Surrogate-model predictions

With surrogate r2SCAN+rVV10, we obtain for SnTe(100) on B₄C(010) an ideal work of separation of 2.82 J m⁻².
Calculations on Ru(101̄0) on W₅Si₃(110) with surrogate r2SCAN+rVV10 yield an ideal work of separation of 5.26 J m⁻².
With surrogate r2SCAN+rVV10, we obtain for CdF₂(110) on NaCl(100) an ideal work of separation of 0.42 J m⁻².
With surrogate r2SCAN+rVV10, we obtain for MoO₃(100) on DyNiSb(110) an ideal work of separation of 1.93 J m⁻².
With surrogate r2SCAN+rVV10, we obtain for B₁₃C₂(011̄5) on CoGe₂(110) an ideal work of separation of 3.11 J m⁻².
Calculations on Ti₂O(011̄1) on hexagonal Co(101̄1) with surrogate r2SCAN+rVV10 yield an ideal work of separation of 4.16 J m⁻².
Calculations on Ac(110) on TiAl(110) with surrogate r2SCAN+rVV10 yield an ideal work of separation of 1.74 J m⁻².
Calculations on P-3m1 Co2AlSi2(01-11) on Fm-3m CsF(100) with surrogate r2SCAN+rVV10 (remark: this method failed a lab check: work of separation) yield an ideal work of separation of 0.34 J m⁻².